All values below are estimates from a machine-learned model of what the named method would give, not calculations or measurements. Some random noise has been added.

In the ML-estimated r2SCAN description of an interstitial Fe atom at the plane of contact between V3Pd and Si(111) (remark: an idealized interface), the interface segregation energy (referenced to the dopant inside the semiconductor, negative if the best interface site attracts it) is -2.6 eV.
When Bi at a site normally held by Si at the interface between Pt and Si(001) (remark: an idealized interface) is treated with ML-estimated r2SCAN, the best-site segregation energy (interface minus semiconductor interior) is about -1.3 eV.
For substitutional Ga on the Si site sitting between the V3Pd film and the Si(111) surface (remark: an idealized interface), the ML-estimated r2SCAN solute segregation energy (energy with the dopant at its preferred interface site less that with it in the semiconductor) is -0.7 eV.
Next is S occupying one Si site at the interface that Si(111) forms with Nb6C5 (remark: an idealized interface), where ML-estimated r2SCAN puts the best-site segregation energy at -2.8 eV.
If you need the solute segregation energy (energy with the dopant at its preferred interface site less that with it in the semiconductor) for S occupying one Si site where amorphous Ga0.7La0.3O1.5 meets Si(001) (remark: an idealized interface; a learned potential made the glass), ML-estimated r2SCAN gives -0.51 eV.
With the ML-estimated r2SCAN functional, the minimum segregation energy (interface minus semiconductor interior, at the most favourable site) for an interstitial Pd atom at the boundary between Si(001) and a film of amorphous Y0.6B0.4O1.5 (remark: an idealized interface; a learned potential made the glass) works out to -0.4 eV.
Result for the YGe/SiGe(001) interface with interstitial Fe (remark: an idealized interface), ML-estimated r2SCAN level, interface segregation energy (lowest-energy interface site minus semiconductor bulk site): -2.11 eV.
Here the segregation energy (minimum dopant energy over interface sites minus its energy within the semiconductor) for one O atom in an interstitial position where ZrGe2 meets SiGe(110) (remark: an idealized interface) is given by ML-estimated r2SCAN as about -1.7 eV.
For the best-site segregation energy of an interface between Sb and Ge(001) containing the Fe interstitial (remark: an idealized interface), ML-estimated r2SCAN yields -1.68 eV.
For the Cu/Si(110) interface with substitutional Be on the Si site (remark: an idealized interface), the segregation energy (best interface site versus semiconductor bulk, negative values favour pile-up) at the ML-estimated r2SCAN level of theory is -1.2 eV.
Applied to interstitial Co at the PdAs2/Si(001) interface (remark: an idealized interface), ML-estimated r2SCAN gives the bulk-to-interface transfer energy (dopant energy at the best interface site minus that in the semiconductor) as -2.2 eV.
Next is Be substituting for Si located at the Si(111)/Ir2Si boundary (remark: an idealized interface), where ML-estimated r2SCAN puts the segregation energy (best interface site versus semiconductor bulk, negative values favour pile-up) at about -1.80 eV.
Method: ML-estimated r2SCAN; property: interfacial segregation energy (energy at the preferred interface site, taking the semiconductor interior as zero); structure: the Sc5Si3/Si(111) interface with substitutional Zn (remark: an idealized interface); value: -1.4 eV.
[ML-estimated r2SCAN] The interface segregation energy (referenced to the dopant inside the semiconductor, negative if the best interface site attracts it) for the Au interstitial at the Si(110) face beneath a layer of Ti3Cu4 (remark: an idealized interface) is -3.4 eV.
For the Sn (white tin)/Si(001) heterointerface hosting the Cr interstitial (remark: an idealized interface), the ML-estimated r2SCAN segregation energy per dopant atom is -0.49 eV.
